Surrogate-model predictions

hexagonal LaCu2(10-11) covered by cubic TiTc(100) | ML-estimated r2SCAN+rVV10 | W_sep: 3.14 J m⁻²
Au(111) on LaB6(111) (calcium hexaboride structure) | ML-estimated r2SCAN+rVV10 (remark: this method has passed no lab check, and failed one on pairs that react) | W_sep: 1.41 J m⁻²
Fm-3m TaC(100) on Cmce Ba2PdF6(100) | ML-estimated r2SCAN+rVV10 (remark: this method failed a lab check: work of separation) | W_sep: 1.44 J m⁻²
hexagonal Be(10-10) covered by hexagonal TaSi2(10-10) | ML-estimated r2SCAN+rVV10 | W_sep: 2.95 J m⁻²
I41/amd YSi2(001) on F-43m CdSe(100) | ML-estimated r2SCAN+rVV10 (remark: this method failed a lab check: work of separation) | W_sep: 0.95 J m⁻²
Im-3m Mo(110) on P42/nmc HfO2(100) | ML-estimated r2SCAN+rVV10 (remark: this method failed a lab check: work of separation) | W_sep: 1.97 J m⁻²
Cmcm CaSO4(010) on Fm-3m ScN(100) | ML-estimated r2SCAN+rVV10 | W_sep: 0.74 J m⁻²
Pm-3m LaZn(110) on Fd-3m Si(110) | ML-estimated r2SCAN+rVV10 (remark: this method failed a lab check: work of separation) | W_sep: 2.81 J m⁻²
Hf(0001) on TaSi2(11−21) (C40 structure) | ML-estimated r2SCAN+rVV10 (remark: this method has passed no lab check, and failed one on pairs that react) | W_sep: 4.46 J m⁻²
cubic Rh(100) covered by cubic PtIn2(110) | ML-estimated r2SCAN+rVV10 | W_sep: 3.33 J m⁻²
tetragonal Cu2ZnSnS4(100) covered by tetragonal Gd2BiO2(001) | ML-estimated r2SCAN+rVV10 (remark: this method failed a lab check: work of separation) | W_sep: 2.94 J m⁻²
trigonal SnS2(0001) covered by cubic Ir(111) | ML-estimated r2SCAN+rVV10 (remark: this method failed a lab check: work of separation) | W_sep: 1.75 J m⁻²
orthorhombic TlAgTe(100) covered by cubic CoGa(110) | ML-estimated r2SCAN+rVV10 (remark: this method failed a lab check: work of separation) | W_sep: 1.06 J m⁻²
Im-3m W(110) on F-43m ScAuSn(110) | ML-estimated r2SCAN+rVV10 (remark: this method failed a lab check: work of separation) | W_sep: 3.91 J m⁻²
cubic Ni3Ge(100) covered by cubic Ti3AlC(110) | ML-estimated r2SCAN+rVV10 | W_sep: 5.38 J m⁻²
cubic TmAu(111) covered by tetragonal Ni3P(110) | ML-estimated r2SCAN+rVV10 | W_sep: 2.77 J m⁻²
orthorhombic GdScO3(110) covered by trigonal SiO2(10-10) | ML-estimated r2SCAN+rVV10 | W_sep: 3.17 J m⁻²
Fm-3m Pd(110) on Pnnm CaCl2(100) | ML-estimated r2SCAN+rVV10 (remark: this method failed a lab check: work of separation) | W_sep: 0.68 J m⁻²
rhombohedral ZnGeO3(0001) covered by cubic Ir(111) | ML-estimated r2SCAN+rVV10 (remark: this method failed a lab check: work of separation) | W_sep: 1.15 J m⁻²
P63/mcm Hf5Si3(10-10) on Pnma SrNbO3(010) | ML-estimated r2SCAN+rVV10 | W_sep: 2.6 J m⁻²
Fm-3m ThN(100) on P-31m Li2ZrF6(10-11) | ML-estimated r2SCAN+rVV10 (remark: this method failed a lab check: work of separation) | W_sep: 0.86 J m⁻²
I41/amd Sn(110) on P3121 BaZnO2(10-10) | ML-estimated r2SCAN+rVV10 (remark: this method failed a lab check: work of separation) | W_sep: 1.07 J m⁻²
tetragonal In(101) covered by cubic ScB12(111) | ML-estimated r2SCAN+rVV10 | W_sep: 1.64 J m⁻²
orthorhombic GeS(100) covered by hexagonal CuAlO2(10-10) | ML-estimated r2SCAN+rVV10 | W_sep: 0.41 J m⁻²
Fd-3m YPt2(100) on Fd-3m LiGa(111) | ML-estimated r2SCAN+rVV10 | W_sep: 2.16 J m⁻²
orthorhombic Pd3Te2(110) covered by hexagonal ThIr5(10-10) | ML-estimated r2SCAN+rVV10 | W_sep: 2.89 J m⁻²
P63/mcm Zr5Ge3(10-10) on P-6m2 WN(10-10) | ML-estimated r2SCAN+rVV10 | W_sep: 3.52 J m⁻²
Be(0001)/ScPO4(100) interface | ML-estimated r2SCAN+rVV10 (remark: this method failed a lab check: a work of adhesion's change between two substrates) | W_sep: 0.5 J m⁻²
I4/mcm Ni2B(110) on Pnma TiSi(001) | ML-estimated r2SCAN+rVV10 | W_sep: 3.76 J m⁻²
cubic ZnS(111)A covered by cubic SrHg(100) | ML-estimated r2SCAN+rVV10 (remark: this method failed a lab check: work of separation) | W_sep: 1.52 J m⁻²
cubic BeSe(100) covered by hexagonal Cd(0001) | ML-estimated r2SCAN+rVV10 (remark: this method failed a lab check: work of separation) | W_sep: 0.49 J m⁻²
rhombohedral IrF3(0001) covered by hexagonal V2GaC(0001) | ML-estimated r2SCAN+rVV10 (remark: this method failed a lab check: work of separation) | W_sep: 4.66 J m⁻²